Q: What does ML-r2SCAN meta-GGA give for tetragonal Fe3CuNi7Sn3 (P4/mmm)?
A: The volume dependence of the magnetic moment, ∂ln m/∂ln V is 0.64.